Machine-learning estimates, not calculations

{"compound": "film of LaSb(100) [Fm-3m] on AuSn(10-11) [P63/mmc]", "method": "ML-r2SCAN+rVV10", "W_sep [J/m²]": 1.28}
{"compound": "film of Hf5Ge3(10-11) [P63/mcm] on PbI2(0001) [P63mc] [4H polytype]", "method": "ML-r2SCAN+rVV10", "remark": "this method failed a lab check: work of separation", "W_sep [J/m²]": 1.05}
{"compound": "film of WB2(0001) [P63/mmc] on VB2(10-11) [P6/mmm]", "method": "ML-r2SCAN+rVV10", "W_sep [J/m²]": 5.3}
{"compound": "film of NbAs(001) [I41md] on La3TaO7(110) [Cmcm]", "method": "ML-r2SCAN+rVV10", "remark": "this method failed a lab check: work of separation", "W_sep [J/m²]": 1.97}